orthorhombic Ir$_{5}$Al$_{3}$ in Cmmm, #65 | ML-DFT (r2SCAN) | shear modulus 135 GPa
trigonal GaAsO$_{4}$ in P3$_{1}$21, #152, Se$_{As}$ | ML-hybrid DFT (HSE06) (remark: further charges may be stable) | transition level above valence band (+1/0) 4.23 eV
orthorhombic Zr$_{6}$CsTe$_{2}$Se$_{2}$ in Ibam, #72 | ML-r2SCAN+rVV10 | energy of formation -0.98 eV per atom
Ca5Mn2Ni21Ge14 in P-43m | ML-DFT (r2SCAN) | energy of formation -0.39 eV per atom
GdScO$_{3}$(001) (Pnma) on top of Cs$_{2}$O(0001) (R$\bar{3}$m) | ML-r2SCAN+rVV10 with HSE06 band edges (remark: 4f levels left out) | valence offset (film less substrate) -3.52 eV
β-In$_{0.5}$Al$_{0.5}$GaO$_{3}$/β-Ga$_{1.75}$Al$_{0.25}$O$_{3}$ heterostructure, strained to β-AlGaO$_{3}$ (001) | an ML model of a dielectric-dependent hybrid + spin-orbit coupling (remark: this method failed a lab check) | hole barrier from the first layer into the second 0.32 eV
Fm-3m Cu(111) on Pm-3m BaSnO3(100) | ML-r2SCAN+rVV10 (remark: this method failed a lab check) | work of separation 1.61 J/m²
ZrSe$_{3}$(001) (P2$_{1}$/m)/LaSeF(10$\bar{1}$2) (P6$_{3}$/mmc) | ML-r2SCAN+rVV10 (remark: this method failed a lab check) | work of separation 0.43 J/m²
trigonal MoZnMg$_{2}$N$_{4}$ in P$\bar{3}$m1, #164 | ML-hybrid DFT (HSE06) | electronic permittivity 7.08
P63mc AlN(11-20) on Fd-3m Si(110), fit 2 | ML-r2SCAN+rVV10 with HSE06 band edges | valence offset (film less substrate) -2.89 eV
Ca3B2Sb6O15 in P2, F on O's site, in the growth that favours it most | ML-r2SCAN with HSE06 band edges (remark: further charges may be stable) | formation energy with Fermi level in mid gap 0.28 eV
orthorhombic AuLuO$_{4}$ in Cmmm, #65 | ML-DFT (r2SCAN) | energy of formation -1.62 eV per atom
hexagonal Sc in P6$_{3}$/mmc, #194, dilute Cr impurity | ML-DFT (r2SCAN) | heat of solution from its element 0.66 eV
triclinic AgBS$_{2}$(001) in P$\bar{1}$, #2, from the bulk band edges | ML-r2SCAN+rVV10 | ionization potential 5.76 eV
rhombohedral Ga$_{6}$Y$_{3}$AcLi$_{4}$S$_{15}$ in R$\bar{3}$m, #166 | ML-hybrid DFT (HSE06) | estimated band gap 1.58 eV
RuAl(100) (Pm$\bar{3}$m)/FeP$_{2}$(101) (Pnnm) | ML-r2SCAN+rVV10 (remark: this method failed a lab check) | work of separation 5.29 J/m²
tetragonal AlAg$_{2}$BO$_{4}$ in I$\bar{4}$, #82 | an ML model of an optimally tuned hybrid with spin-orbit coupling | estimated band gap 3.39 eV
orthorhombic Mn$_{3}$Mg$_{2}$Y$_{2}$B$_{9}$ in Immm, #71 | ML-DFT (r2SCAN) | plasma frequency 2.17 eV
monoclinic Au$_{2}$In$_{3}$Cl$_{11}$ in P2$_{1}$/c, #14 | ML-r2SCAN+rVV10 | hole mass 8.6 m_e
β-Al$_{0.25}$In$_{0.25}$Ga$_{1.5}$O$_{3}$/β-Ga$_{1.5}$In$_{0.5}$O$_{3}$ heterostructure, strained to β-Al$_{0.75}$Ga$_{1.25}$O$_{3}$ ($\bar{2}$01) | an ML model of a dielectric-dependent hybrid + spin-orbit coupling (remark: this method failed a lab check) | hole barrier from the first layer into the second -0.21 eV
a-AsTeSe (atomic ratio As:Te:Se = 15:29:56) | ML-r2SCAN+D3 (remark: a learned potential made the glass) | formation energy 0.05 eV/atom
orthorhombic SrGe$_{4}$Se$_{5}$ in Immm, #71 | ML-r2SCAN+rVV10 | mean electron mass 0.186 electron masses
a-AsSb (atomic ratio As:Sb = 14:86) | ML-r2SCAN+D3 (remark: a learned potential made the glass) | formation energy -0.01 eV/atom
a-Ta$_{11.9}$Hf$_{9.7}$Zr$_{9.7}$O$_{68.7}$ | ML-r2SCAN+rVV10 (remark: a learned potential made the glass) | formation energy -3.43 eV/atom
orthorhombic ordered Hg$_{0.5}$Cd$_{0.5}$Te$_{0.5}$S$_{0.5}$ in I2$_{1}$2$_{1}$2$_{1}$, #24 | ML-r2SCAN+rVV10 | energy of formation -0.39 eV per atom
hexagonal Mn in P6$_{3}$/mmc, #194, dilute Ru impurity | ML-DFT (r2SCAN) | heat of solution from its element -0.48 eV
trigonal CdRhCsH$_{6}$(0001) in P312, #149 | ML-DFT (r2SCAN) | surface energy 0.20 J/m²
NiPt6Fe in Fmmm | ML-DFT (r2SCAN) | plasma frequency 5.50 eV
Fd-3m Ge(110) on I41/amd HfSiO4(101) | ML-r2SCAN+rVV10 (remark: this method failed a lab check) | work of separation 0.76 J/m²
triclinic Sn$_{3}$W$_{6}$TeO$_{18}$ in P1, #1, V$_{O}$ | ML-DD-RSH-CAM (remark: further charges may be stable) | transition level above valence band (+1/0) 1.20 eV
rhombohedral FeAlAsSe$_{3}$(0001) in R$\bar{3}$c, #167 | ML-RPBE | adsorption energy of OH by RPBE 1.14 eV
triclinic C$_{8}$H$_{14}$N$_{2}$O$_{9}$Ba in P$\bar{1}$, #2 | ML-r2SCAN+rVV10 | mean electron mass 10.8 electron masses